A fitted model's guesses for possibly hypothetical materials:

compound & space group & case & method & energy of filled surface states above the top of the valence band [eV] \\
\hline
monoclinic Cs3Au2Br11 (010) & No. 14 & - & ML-r²SCAN+rVV10 & 0.199 \\
orthorhombic Na2CoS2 (130) & No. 72 & - & ML-DFT-r2SCAN & 0.158 \\
orthorhombic zinc bromide (101) & No. 62 & - & ML-r²SCAN+rVV10 & 0.383 \\
Al2SiTe & I-42d & (112) surface & ML-r²SCAN+rVV10 & 0.217 \\
monoclinic TiTaO3(PO4) & No. 7 & (001) slab & ML-DFT-r2SCAN & 0.517 \\
rhombohedral magnesium hexafluorostannate (12-32) & No. 148 & - & ML-DFT-r2SCAN & 1.40 \\
rhombohedral FrNiF3 (01-12) & No. 166 & - & ML-r²SCAN+U & 0.217 \\
orthorhombic La5VPdO11 (001) & No. 59 & - & ML-DFT-r2SCAN & 0.224 \\
orthorhombic NaHf2N3 (170) & No. 63 & - & ML-DFT-r2SCAN & 0.180 \\
orthorhombic CrAsS (010) & No. 29 & - & ML-DFT-r2SCAN & 0.185 \\
monoclinic Sr2Cu2ThS5 (001) & No. 12 & - & ML-DFT-r2SCAN & 0.284 \\
Zn2V3O8 & C2/m & (31-1) surface & ML-r²SCAN+U & 0.296 \\
tetragonal lutetium tantalate (112) & No. 88 & - & ML-DFT-r2SCAN & 0.410 \\
SrCO3 & P-1 & (001) surface & ML-DFT-r2SCAN & 0.271 \\
rhombohedral Sr3Nb2O8 (0001) & No. 166 & - & ML-DFT-r2SCAN & 0.172 \\
tetragonal RaAg2GeSe4 (102) & No. 121 & - & ML-DFT-r2SCAN & 0.134 \\
monoclinic AgVNO5 (010) & No. 12 & - & ML-DFT-r2SCAN & 0.209 \\
double perovskite Sr2ZnTeO6 (110) & No. 87 & - & ML-DFT-r2SCAN & 0.284 \\
BaS & Fm-3m & (110) surface & ML-r²SCAN+rVV10 & 0.479 \\
hexagonal Cd3Cr2MoO9 (10-12) & No. 194 & - & ML-r²SCAN+U & 0.478 \\
triclinic ordered Sc2Te2.625S0.375 (-112) & No. 2 & - & ML-r²SCAN+rVV10 & 0.162 \\
triclinic BaGa2SiS6 (1-10) & No. 1 & - & ML-r²SCAN+rVV10 & 0.544 \\
rhombohedral LuLaO3 (10-11) & No. 148 & - & ML-DFT-r2SCAN & 0.317 \\
triclinic BiNpO4 (010) & No. 2 & - & ML-DFT-r2SCAN & 0.209 \\